# Estimates from a network trained on simulations for real and hypothetical materials

When AsSe4Tl3 (Pnma) is calculated with ML-DFT (r2SCAN), the electron band mass is 0.66 m_e. We ran ML-DFT (r2SCAN) on amorphous AlSiZnON (19.8 at.% Al, 13.8 at.% Si, 9.5 at.% Zn, 37.6 at.% O and 19.4 at.% N) (remark: a learned potential made the glass) and found that its estimated band gap Eg including band-tail states is 2.84 eV. We ran ML-r²SCAN+rVV10 on an Ag (111) contact to Bi2Se3 monolayer and found that its work per unit area to rigidly separate the interface is 0.78 J m⁻². We ran ML-DFT (r2SCAN) on the neutral sulfur vacancy (VS) in Ba3CaS12Ti4 (P1) (at the S-rich extreme) and found that its formation enthalpy is 1.38 eV.